Machine-learning estimates, not calculations

- monoclinic zirconium oxide (space group P2<sub>1</sub>/c, No. 14), vanadium diffusing interstitially, net charge +5: ML-estimated HSE06 migration barrier 1.92 eV
- 4H-SiC (space group P63mc), Cr in place of one C atom next to a Li atom at an interstitial site: surrogate HSE06 association energy for Cr_C(-1) + Li_i(+1) → Cr_C–Li_i(0) 1.36 eV
- monoclinic HfO2 (space group P21/c), complex of Be on the Hf site and substitutional Zr on the Hf sublattice: ML-estimated HSE06 (remark: shallow levels aren't counted) location of ε(+1/0) above the valence band edge 0.72 eV
- wurtzite AlN, 1NN complex of Zn on the Al sublattice with Zn occupying one Al site: surrogate HSE06 equilibrium binding energy at the valence band's top 0.06 eV
- θ-Al2O3 (space group C2/m, No. 12), complex of Fe replacing Al and the vanadium interstitial: estimated HSE06 pairing energy for (Fe_Al–vanadium_i) (q = 0) formed from Fe_Al (q = -1) + vanadium_i (q = +1) (energy cost of separating the pair) 1.55 eV
- zinc-blende BAs, complex of W occupying one B site and Zn substituting for B at nearest-neighbour separation: ML-HSE06 binding energy, neutral complex from neutral partners 1.89 eV
- silicon, Ge_Si-O_Si pair: ML-estimated HSE06 (remark: shallow levels aren't counted) transition level above valence band (+1/0) 0.49 eV
- wurtzite GaN, Li_Ga-V_Ga complex: ML-HSE06 (remark: shallow levels aren't counted) thermodynamic 0/-1 level above the valence band 1.27 eV
- zinc-blende InP, nearest-neighbor pair of interstitial sodium and an O_P substitution: estimated HSE06 binding energy (positive if they attract) (Fermi level at the conduction band's bottom) 0.55 eV
- quartz (SiO2) (space group P3221), P_O-Y_Si complex: estimated HSE06 binding energy (Fermi level at the conduction band's bottom) -0.62 eV
- monoclinic Ga2O3, Fe_i-Mn_i pair: estimated HSE06 (remark: shallow levels aren't counted) transition level above valence band (+1/0) 3.86 eV
- wurtzite ZnO, Cl occupying one O site directly beside Ge substituting for Zn: estimated HSE06 binding energy with pair and constituents neutral 0.05 eV
- zinc-blende GaAs, Li on Ga's site next to O on As's site: ML-HSE06 (remark: shallow levels aren't counted) transition level below conduction band (0/-1) 1.29 eV
- InGaZnO4 (space group P2/m), +2 state of the W interstitial, ordered crystalline: estimated HSE06 diffusion barrier 1.32 eV